{"compound": "AlLi2", "space_group": "Fd-3m", "method": "ML-r²SCAN", "hydrostatic bulk modulus [GPa]": 36}
{"compound": "YIrF7", "space_group": "P21/c", "method": "ML-r²SCAN", "hydrostatic bulk modulus [GPa]": 53}
{"compound": "Zr5ZnRu4", "space_group": "P4/mmm", "method": "ML-r²SCAN", "hydrostatic bulk modulus [GPa]": 169}
{"compound": "Y3Ir2BrClO8", "space_group": "P21", "method": "ML-r²SCAN", "hydrostatic bulk modulus [GPa]": 89}
{"compound": "Ca2EuSbO6", "space_group": "P21/c", "method": "ML-r²SCAN", "hydrostatic bulk modulus [GPa]": 140}
{"compound": "Zn4Al3", "space_group": "P-1", "method": "ML-r²SCAN", "hydrostatic bulk modulus [GPa]": 88}
{"compound": "La2MgVO6", "space_group": "P21/c", "method": "ML-r2SCAN+U", "hydrostatic bulk modulus [GPa]": 160}
{"compound": "Ba2Al3Cu2", "space_group": "C2/m", "method": "ML-r²SCAN", "hydrostatic bulk modulus [GPa]": 43}
{"compound": "Sc2GeS", "space_group": "I41/amd", "method": "ML-r2SCAN+rVV10", "hydrostatic bulk modulus [GPa]": 89}
{"compound": "In4W6N9", "space_group": "P-6m2", "method": "ML-r²SCAN", "hydrostatic bulk modulus [GPa]": 194}
{"compound": "Ba3Ir4Ga4", "space_group": "I-43m", "method": "ML-r²SCAN", "hydrostatic bulk modulus [GPa]": 98}
{"compound": "La3Rh4In7", "space_group": "Cmc21", "method": "ML-r²SCAN", "hydrostatic bulk modulus [GPa]": 87}
{"compound": "Ca5Ga3CoSn3Pt2", "space_group": "C2/m", "method": "ML-r²SCAN", "hydrostatic bulk modulus [GPa]": 61}
{"compound": "Sc5VN6", "space_group": "C2/m", "method": "ML-r²SCAN", "hydrostatic bulk modulus [GPa]": 221}
{"compound": "CaMnHf2Se6", "space_group": "C2/m", "method": "ML-r2SCAN+rVV10", "hydrostatic bulk modulus [GPa]": 41}
{"compound": "VAl28", "space_group": "I-43m", "method": "ML-r²SCAN", "hydrostatic bulk modulus [GPa]": 87}
{"compound": "YAlGe4", "space_group": "Pbam", "method": "ML-r²SCAN", "hydrostatic bulk modulus [GPa]": 75}
{"compound": "Mg2ZrIr", "space_group": "F-43m", "method": "ML-r²SCAN", "hydrostatic bulk modulus [GPa]": 118}
{"compound": "K2MoCl2F4", "space_group": "C2/m", "method": "ML-r2SCAN+U", "hydrostatic bulk modulus [GPa]": 22}
{"compound": "Ba2CdIn", "space_group": "Fm-3m", "method": "ML-r²SCAN", "hydrostatic bulk modulus [GPa]": 24}
{"compound": "Mg8InCu4", "space_group": "Pm-3m", "method": "ML-r²SCAN", "hydrostatic bulk modulus [GPa]": 57}
{"compound": "BaAg3", "space_group": "Pm-3m", "method": "ML-r²SCAN", "hydrostatic bulk modulus [GPa]": 42}
{"compound": "Si2Au8Ga", "space_group": "Pm-3m", "method": "ML-r²SCAN", "hydrostatic bulk modulus [GPa]": 130}
{"compound": "Ta2NbN3", "space_group": "P-6", "method": "ML-r²SCAN", "hydrostatic bulk modulus [GPa]": 329}